Learned estimates of DFT results for materials that may not exist:

With ML-r2SCAN+rVV10, we obtain for Ba$_2$ScPd$_3$As$_4$ (P$\bar{4}$m2) a free-carrier plasma frequency of 2.90 eV.

With ML-DFT-r2SCAN, we obtain for Mg2Pd6B (Fm-3m) a free-carrier plasma frequency of 4.29 eV.

Calculations on LuHf$_3$C$_4$ (Cmmm) with ML-r2SCAN, from the Fermi surface yield an average Drude plasma frequency of 5.17 eV.

Calculations on Pd$_8$Cu$_2$Sb (C2/m) with ML-DFT-r2SCAN yield a free-carrier plasma frequency of 3.98 eV.

Calculations on Ta30VZn2Mo3 (P4/mmm) with ML-DFT-r2SCAN yield a free-carrier plasma frequency of 4.30 eV.

With ML-DFT-r2SCAN, we obtain for LaZnGa$_4$ (Cmcm) a free-carrier plasma frequency of 4.80 eV.

With ML-r2SCAN, from the Fermi surface, we obtain for SiSn (Fm$\bar{3}$m) an average Drude plasma frequency of 8.14 eV.

With ML-DFT-r2SCAN, we obtain for Ag$_6$Au$_5$Bi (Cmmm) a free-carrier plasma frequency of 5.68 eV.

Calculations on Ba$_4$Cu$_3$Au (P4/mmm) with ML-DFT-r2SCAN yield a free-carrier plasma frequency of 4.14 eV.

Calculations on Sr$_2$MgPt$_4$Bi$_3$ (P$\bar{4}$m2) with ML-r2SCAN+rVV10 yield a free-carrier plasma frequency of 3.86 eV.

With ML-DFT-r2SCAN, we obtain for Sc$_4$FeGe (F$\bar{4}$3m) a free-carrier plasma frequency of 0.97 eV.

With ML-DFT-r2SCAN, we obtain for TiRhIrIn (I$\bar{4}$m2) a free-carrier plasma frequency of 4.64 eV.

Calculations on BaAl$_3$Ga$_3$Pd$_2$ (R$\bar{3}$) with ML-DFT-r2SCAN yield a ħω_p (r²SCAN) of 4.02 eV.

With ML-DFT-r2SCAN, we obtain for Sr$_2$AgSn$_2$ (C2/m) a free-carrier plasma frequency of 2.72 eV.

Calculations on Ti2Ta3Fe (P-1) with ML-DFT-r2SCAN yield a free-carrier plasma frequency of 2.75 eV.

Calculations on CaMgNiZn2 (Imm2) with ML-DFT-r2SCAN yield a free-carrier plasma frequency of 5.68 eV.